Machine-learning estimates, not calculations

- InGaZnO4 (space group P2/m), B on In's site next to interstitial O, an ordered alloy: ML-HSE06 hybrid DFT (remark: shallow levels aren't counted) (0/+) level relative to the valence band maximum 1.09 eV
- Al1 N1, Na_{Al}–H_{i} complex: ML-estimated HSE06 hybrid DFT binding energy E_b (positive = bound) for Na_{Al}^- + H_{i}^+ -> (Na_{Al}-H_{i})^0 1.9 eV
- In1 P1, C_{P}–Hf_{In} complex: estimated HSE06 hybrid DFT binding energy E_b (positive = bound) for C_{P}^- + Hf_{In}^+ -> (C_{P}-Hf_{In})^0 0.42 eV
- α-SnO, B_{Sn}–Cl_{i} complex: estimated HSE06 hybrid DFT binding energy E_b (positive = bound) for Fermi level at the valence band maximum 0.7 eV
- B1 N1 (space group #194), interstitial bismuth diffusion, hexagonal, 1- charge state: ML-HSE06 hybrid DFT migration barrier 0.32 eV
- c-BAs, As_{B}–Li_{i} complex: ML-predicted HSE06 hybrid DFT binding energy E_b (positive = bound) for neutral defects 0.55 eV
- monoclinic Ga2O3, Ta_{Ga}–Be_{i} complex: ML-predicted HSE06 hybrid DFT binding energy E_b (positive = bound) for Ta_{Ga}^2+ + Be_{i}^2+ -> (Ta_{Ga}-Be_{i})^4+ -1.31 eV
- monoclinic ZrO2 (space group P21/c), S on O's site next to Te on O's site: ML-estimated HSE06 hybrid DFT binding energy E_b (positive = bound) for S_{O}^- + Te_{O}^- -> (S_{O}-Te_{O})^2- 0.78 eV
- As1 Ga1, Sr_{Ga}–Zn_{Ga} complex: ML-HSE06 hybrid DFT (remark: shallow levels aren't counted) (0/+) level relative to the valence band maximum 0.01 eV
- ceria (CeO2) (space group Fm-3m), Al on Ce's site next to Fe on Ce's site: ML-predicted HSE06 hybrid DFT (remark: shallow levels aren't counted) (3-/2-) level relative to the valence band maximum 2.6 eV
- A-type La2O3, V_{O}–Cu_{i} complex: ML-estimated HSE06 hybrid DFT binding energy E_b (positive = bound) for V_{O}^2+ + Cu_{i}^2+ -> (V_{O}-Cu_{i})^4+ -0.35 eV
- C1 Si1 (space group #186), vacancy-mediated titanium diffusion on the silicon sublattice, 4H, neutral charge state: estimated r2SCAN meta-GGA migration barrier 5.36 eV